Neural-network predictions for real and hypothetical materials.

With ML-r²SCAN, we obtain for YHf3TiRu5 [R3m] an estimated E_gap of 0.00 eV.

With ML-r²SCAN, we obtain for tetragonal HfPd2Pt [P4/mmm] an estimated E_gap of 0.00 eV.

Calculations on tetragonal Ca2ScAg2 [P4/mbm] with ML-r²SCAN yield an estimated E_gap of 0.00 eV.

With ML-r²SCAN, we obtain for hexagonal Mg3GeO5 [P63mc] an estimated E_gap of 2.25 eV.

Calculations on hexagonal Sr3GaRh2O9 [P63/mmc] with ML-r²SCAN yield an estimated E_gap of 0.00 eV.

With ML-r²SCAN, we obtain for TiLaTa2 [P1] an estimated E_gap of 0.00 eV.

Calculations on Ca6RuV2 [P-62m] with ML-r²SCAN yield an estimated E_gap of 0.00 eV.

Calculations on In11RhMo12O48 [Cmmm] with ML-r²SCAN+U yield an estimated E_gap of 1.42 eV.

Calculations on rhombohedral AgAsS3 [R-3] with ML-r²SCAN+rVV10 yield an estimated E_gap of 0.58 eV.

Calculations on orthorhombic Ba2InAsSe5 [Cmc21] with ML-r²SCAN+rVV10 yield an estimated E_gap of 1.32 eV.

With ML-r²SCAN, we obtain for monoclinic Mg2NbCu2SbO7 [Cm] an estimated E_gap of 1.03 eV.

With ML-r²SCAN+U, we obtain for monoclinic Li2CrP2O7 [P21] an estimated E_gap of 2.44 eV.